- ZrSc2Ge in Cmcm: ML-r²SCAN v_m 3.6 km/s
- monoclinic BaTi(AsO4)2 in #12: ML-r²SCAN v_m 3.4 km/s
- monoclinic Ca2CuRhO6 in #14: ML-r²SCAN v_m 4.0 km/s
- monoclinic Ba2CaSbO6 in #14: ML-r²SCAN v_m 3.2 km/s
- monoclinic C2H5ClN6CaS in #14: ML-r²SCAN+rVV10 v_m 2.9 km/s
- tetragonal La2Ni4ZnSn3 in #115: ML-r²SCAN v_m 2.0 km/s
- tetragonal Sc2Zn4AuSb3 in #115: ML-r²SCAN v_m 1.8 km/s
- cubic ZrIrPtIn in #216: ML-r²SCAN v_m 1.7 km/s
- Pd8Au in I4/mmm: ML-r²SCAN v_m 2.2 km/s
- Hg2Bi2O5 in P1: ML-r²SCAN v_m 1.6 km/s
- Ca2Pt4P3 in I-4m2: ML-r²SCAN v_m 2.0 km/s
- orthorhombic BaBiSr2 in #65: ML-r²SCAN v_m 1.8 km/s
- hexagonal W5S3Se13 in #176: ML-r²SCAN v_m 1.9 km/s
- tetragonal Ga2MnSi in #123: ML-r²SCAN v_m 3.4 km/s
- rhombohedral Co6Ni4MoIr4 in #166: ML-r²SCAN v_m 3.3 km/s
- rhombohedral HfZr2Ti2AlRu6 in #166: ML-r²SCAN v_m 3.7 km/s